Surrogate-model predictions

* monoclinic ZrO2 [P21/c], Sb on Zr's site next to a vacancy of Zr: surrogate HSE binding energy E_b (> 0 is attractive) for Sb(Zr)^• + V(Zr)′ -> (Sb(Zr)-V(Zr))^× 0.51 eV
* polar orthorhombic HfO2 [#29], Ti(Hf)-Ta(Hf) pair: surrogate HSE binding energy E_b (> 0 is attractive) for Ta(Hf)′′′ + Ti(Hf)′′ -> (Ta(Hf)-Ti(Hf))′′′′′ -0.55 eV
* ZnO [#186], V(O)-mediated As(O) diffusion, wurtzite, charge state -1: surrogate HSE migration barrier 3.04 eV
* 4H-SiC, O(i)-Na(Si) pair: surrogate HSE (remark: shallow levels aren't counted) E(−2/−1) - E_VBM 1.85 eV
* HfSiO4 [#141], vanadium diffusing interstitially, zircon-type, charge state 0: ML-estimated HSE migration barrier 0.85 eV
* diamond cubic Si [#227], O(Si)-C(Si) pair: surrogate HSE binding energy E_b (> 0 is attractive) for C(Si)^× + O(Si)′ + e⁻ -> (C(Si)-O(Si))′′ 1.24 eV
* zinc-blende GaAs [#216], P(Ga)-Ge(Ga) pair: estimated HSE (remark: shallow levels aren't counted) E(+2/+3) - E_VBM 0.51 eV
* rutile (TiO2), Y(Ti)-Ga(Ti) pair: ML-predicted HSE binding energy E_b (> 0 is attractive) for neutral defects 0.61 eV
* C [Fd-3m], In on C's site next to interstitial F: ML-HSE binding energy E_b (> 0 is attractive) for neutral defects 3.16 eV
* rock-salt MgO, Ti(Mg)-Lu(Mg) pair: ML-estimated HSE binding energy E_b (> 0 is attractive) for Lu(Mg)^× + Ti(Mg)^× -> (Lu(Mg)-Ti(Mg))^× 0.46 eV
* α-quartz SiO2, Li(i)-C(Si) pair: surrogate HSE (remark: shallow levels aren't counted) E(−1/0) - E_VBM 5.82 eV
* alpha-Al2O3 [R-3c], In on Al's site next to Zn on Al's site: surrogate HSE (remark: shallow levels aren't counted) E(−1/0) - E_VBM 1.07 eV
* β-Si3N4, Li(Si)-Cd(Si) pair: ML-estimated HSE binding energy E_b (> 0 is attractive) for Cd(Si)′′ + Li(Si)′ -> (Cd(Si)-Li(Si))′′′ -0.29 eV
* zinc-blende GaSb [F-43m], Zn on Ga's site next to interstitial Fe: ML-predicted HSE binding energy E_b (> 0 is attractive) for neutral defects 0.62 eV
* h-BN, Si(N)-C(B) pair: surrogate HSE binding energy E_b (> 0 is attractive) for E_F at the VBM -0.04 eV
* Y3Al5O12 [#230], iron diffusing interstitially, garnet, charge state 0: estimated HSE migration barrier 0.47 eV